Estimated by a model fitted to DFT

ferroelectric orthorhombic HfO2, substitutional W on the Hf sublattice paired with a Be atom at an interstitial site | ML-predicted HSE06 | binding energy of the complex formed via W_Hf(-1) + Be_i(0) → W_Hf–Be_i(-1): 0.89 eV